Machine-learning estimates, not calculations

Q: What does surrogate r2SCAN+rVV10 give for P63/mcm Y5Si3(0001) on F-43m InP(111)A (remark: this method failed a lab check: work of separation)?
A: The work of separation is 2.38 J/m².

Task: estimate the surrogate r2SCAN+rVV10 result for I-42m Cu2ZnSiTe4(110) on Fm-3m Rb2Te(110).
Answer: work of separation 0.56 J/m²

Q: What does surrogate r2SCAN+rVV10 give for tetragonal BaZrN2(001)/cubic ZnGa2O4(100)?
A: The work of separation is 1.91 J/m².

Task: estimate the surrogate r2SCAN+rVV10 result for TaN-terminated TaN(10−11) (tungsten carbide type) covered by Ta(110) (remark: this method has passed no lab check, and failed one on pairs that react).
Answer: work of separation 5.02 J/m²

Task: estimate the surrogate r2SCAN+rVV10 result for Fm-3m Pd(100) on I-43d Bi4Si3O12(100) (remark: this method failed a lab check: work of separation).
Answer: work of separation 1.34 J/m²

Task: estimate the surrogate r2SCAN+rVV10 result for hexagonal PtSb(10-10)/tetragonal Zr2Ni(101).
Answer: work of separation 3.1 J/m²

Task: estimate the surrogate r2SCAN+rVV10 result for Mo-terminated CuAl2-type Mo2B(001) covered by Ba(110) (remark: this method has passed no lab check, and failed one on pairs that react).
Answer: work of separation 1.95 J/m²

Q: What does surrogate r2SCAN+rVV10 give for α-Mg3Sb2(10-11)/rhombohedral KErTe2(10-11)?
A: The work of separation is 0.59 J/m².

Task: estimate the surrogate r2SCAN+rVV10 result for fcc Al(100)/orthorhombic TiGe2(111).
Answer: work of separation 1.73 J/m²

Q: What does surrogate r2SCAN+rVV10 give for cubic ZrB12(110)/cuprite Cu2O(110) (remark: this method failed a lab check: work of separation)?
A: The work of separation is 2.57 J/m².

Q: What does surrogate r2SCAN+rVV10 give for FeB-type TiSi(210) covered by Au(001) (remark: this method has passed no lab check, and failed one on pairs that react)?
A: The work of separation is 2.48 J/m².

Task: estimate the surrogate r2SCAN+rVV10 result for TiSi2(111) (C49 type) covered by Y(0001) (remark: this method has passed no lab check, and failed one on pairs that react).
Answer: work of separation 3.11 J/m²

Task: estimate the surrogate r2SCAN+rVV10 result for P63/mmc Sr(10-10) on Fm-3m Pt(111).
Answer: work of separation 3.27 J/m²

Task: estimate the surrogate r2SCAN+rVV10 result for R-3m Bi4Se3(0001) on Ccce AuSn4(001).
Answer: work of separation 0.49 J/m²

Task: estimate the surrogate r2SCAN+rVV10 result for cubic Rb2S(111)/rhombohedral MgB9N(0001).
Answer: work of separation 0.91 J/m²

Task: estimate the surrogate r2SCAN+rVV10 result for P63/mcm Ta5N6(10-10) on P-6m2 WC(10-10).
Answer: work of separation 4.13 J/m²

Q: What does surrogate r2SCAN+rVV10 give for trigonal SrZn2P2(10-11)/tetragonal AgAlS2(110)?
A: The work of separation is 0.53 J/m².

Task: estimate the surrogate r2SCAN+rVV10 result for α2-Ti3Al(20-21)/hexagonal MnSb(10-10).
Answer: work of separation 2.66 J/m²

Q: What does surrogate r2SCAN+rVV10 give for rutile IrO2(110)/rhombohedral Y2C(0001)?
A: The work of separation is 5.33 J/m².

Task: estimate the surrogate r2SCAN+rVV10 result for P63/mmc La(0001) on I4/mmm VNi3(112).
Answer: work of separation 3.39 J/m²

Q: What does surrogate r2SCAN+rVV10 give for rhombohedral perovskite-type LaAlO3(10−10) covered by Ti(0001) (remark: this method failed a lab check: a work of adhesion's change between two substrates)?
A: The work of separation is 2.23 J/m².

Task: estimate the surrogate r2SCAN+rVV10 result for CsCl-type YbIn(100)/fcc Pt(111).
Answer: work of separation 3.77 J/m²

Q: What does surrogate r2SCAN+rVV10 give for 2H-AgAlO2(10-10)/cubic TiPtGe(100)?
A: The work of separation is 1.4 J/m².

Q: What does surrogate r2SCAN+rVV10 give for cubic Ge(100)/tetragonal K2PtCl4(111)?
A: The work of separation is 0.41 J/m².

Task: estimate the surrogate r2SCAN+rVV10 result for tetragonal Mo2B(001)/rock-salt NdS(100).
Answer: work of separation 2.59 J/m²

Task: estimate the surrogate r2SCAN+rVV10 result for ZrO2(001) (baddeleyite type) covered by Ti(0001) (remark: this method failed a lab check: a work of adhesion's change between two substrates).
Answer: work of separation 3.09 J/m²

Q: What does surrogate r2SCAN+rVV10 give for cubic TaN(100)/cubic YPd3(100)?
A: The work of separation is 2.91 J/m².

Q: What does surrogate r2SCAN+rVV10 give for P63/mmc ZrNi3(10-10) on Fm-3m GdSb(100)?
A: The work of separation is 2.51 J/m².

Q: What does surrogate r2SCAN+rVV10 give for Re(0001) on SrF2(110) (fluorite structure) (remark: this method failed a lab check: a work of adhesion's change between two substrates)?
A: The work of separation is 0.43 J/m².

Task: estimate the surrogate r2SCAN+rVV10 result for P4mm BaTiO3(100) on P4/nmm PbClF(001).
Answer: work of separation 0.79 J/m²

Task: estimate the surrogate r2SCAN+rVV10 result for P6/mmm MgB2(10-10) on C2/m AlNbO4(001) (remark: this method failed a lab check: work of separation).
Answer: work of separation 1.57 J/m²

Q: What does surrogate r2SCAN+rVV10 give for P-6m2 LiPd(10-11) on Pbcn W2C(101)?
A: The work of separation is 3.29 J/m².